# A fitted model's guesses for possibly hypothetical materials

With ML-r2SCAN with HSE06 band edges, we obtain for Au5Sn on ZnO(0001) (remark: this method failed a lab check) an electron barrier of -0.06 eV.
Calculations on the (100) face of tetragonal Ba$_2$Te$_3$ (barium telluride) [I4$_1$md] (from the bulk band edges) with ML-r2SCAN+rVV10 yield an ionization energy of 4.32 eV.
With ML-r2SCAN+rVV10, we obtain for Si-terminated W5Si3-type Mo$_5$Si$_3$(110) with a Pt(111) overlayer (remark: this method failed a lab check) a work of separation of 4.17 J/m².
Calculations on the (011) surface of MgV2O6 [C2/c] with ML-r²SCAN yield a surface energy of 0.55 J/m2.
With ML-r2SCAN+rVV10 with HSE06 band edges, we obtain for Pm-3m MgAu(100) on F-43m CdTe(110) (remark: this method failed a lab check) an electron barrier of 0.26 eV.
Calculations on trigonal BaCu$_2$O$_3$ (barium copper oxide) [P-3m1] with ML-DD-r2SCANH with spin-orbit coupling yield a predicted band gap of 2.76 eV.
Calculations on tetragonal HHg$_2$BSe$_4$ [I-4] with ML-r2SCAN+rVV10 yield a mean electron effective mass of 0.099 m_e.
Calculations on the Sr$_3$P$_2$O$_8$(0001)/ZnO(10-10) heterojunction, coincidence cell 2 with ML-r2SCAN+rVV10 with HSE06 band edges yield a valence offset (film less substrate) of -0.65 eV.
Calculations on trigonal SrCa$_2$Hf$_2$UO$_9$ [P-3m1] with ML-r2SCAN+U yield a mean electron effective mass of 1.78 m_e.
With ML-HSE06 + spin-orbit coupling, we obtain for the junction between InP and Ga$_{0.375}$Al$_{0.625}$As (substrate: In$_{0.875}$Al$_{0.125}$As(001)) (remark: this method failed a lab check) a hole barrier from the first layer into the second of -0.28 eV.
Calculations on Al0.1875Ga0.8125N/In0.0625Al0.875Ga0.0625N on In0.1875Al0.8125N(0001) with ML-HSE06 + spin-orbit coupling (remark: this method failed a lab check) yield an electron barrier from the first layer into the second of 0.67 eV.
With ML-r2SCAN+rVV10 with HSE06 band edges, we obtain for P63mc ZnO(10-10) on Pnma SnSe(100) a valence offset (film less substrate) of -2.08 eV.
With ML-r²SCAN, we obtain for the (0001) face of hexagonal K$_5$CuBi$_3$ intermetallic [P6$_3$/mcm] a work function of 2.18 eV.
Calculations on Cs2V5AsPbO16 [P321] with ML-r²SCAN yield a bulk modulus of 30.1 GPa.
Calculations on monoclinic Cs$_3$SiS$_3$ [C2/m] with ML-HSE yield a predicted band gap of 3.47 eV.
With ML-r2SCAN+rVV10, we obtain for triclinic Sb$_7$Te$_4$AsF$_{24}$ [P-1] a formation energy of -2.15 eV/atom.
Calculations on a single Si ↔ Hg site swap in monoclinic HgZn$_2$Si$_3$As$_6$ [P2$_1$] (charge: 0) with ML-r²SCAN yield an energy to exchange two nearby atoms of 0.99 eV.
Calculations on the H$_{\mathrm{i}}$ defect in orthorhombic Zn$_2$TaN$_3$ (zinc tantalum nitride) [Cmc2$_1$] with an ML model of the study of a defect (r2SCAN, against HSE06's band edges) (remark: further charges may be stable) yield a defect's formation energy in mid-gap, under the growth that favours it of 1.01 eV.
With ML-r²SCAN, we obtain for RbGeF3 [R3m] (at 300 K) an isotopically pure lattice thermal conductivity of 0.90 W/(m K).
Calculations on the (102) face of tetragonal TiVAl$_2$ intermetallic [P4/mmm] with ML-RPBE yield an adsorption energy of OH by RPBE of -1.60 eV.
Calculations on monoclinic BaCaNiF$_7$ (barium calcium nickel fluoride) [P2$_1$/c] with ML-r2SCAN+U yield a hole mass of 14.6 m_e.
Calculations on tetragonal Th$_2$InSb$_4$ (thorium indium antimonide) [P-4m2] with ML-r2SCAN+rVV10 yield a bulk modulus of 75 GPa.
With ML-r²SCAN, we obtain for hexagonal B$_8$SbAs$_5$P$_2$ [P6$_3$/m] (at 300 kelvin) an isotopically pure lattice thermal conductivity of 121 W/(m K).
With ML-r2SCAN+rVV10, we obtain for orthorhombic perovskite-type SrHfO$_3$(001) with a V(110) overlayer (remark: this method failed a lab check) a work of separation of 2.39 J/m².